Surrogate-model predictions

ML-HSE06 gives the Cl_i defect with Ti on the Mg sublattice as its nearest neighbour in rock-salt MgO a binding energy in the neutral charge state of 1.82 eV.

ML-HSE06 predicts that a complex of an extra Ga atom between lattice sites and O occupying one N site at nearest-neighbour separation in wurtzite GaN (P63mc) (remark: shallow levels aren't counted) has a transition level above valence band (+2/+1) of 2.5 eV.

ML-estimated HSE06 predicts that Fe on La's site next to Ga on La's site in rhombohedral LaAlO3 (remark: shallow levels aren't counted) has a transition level for +2/+1 relative to the VBM of 0.31 eV.

ML-estimated r2SCAN predicts that Cu-site Cr with an adjacent Cu vacancy in Cu (fcc) has a long-range migration barrier of 0.74 eV.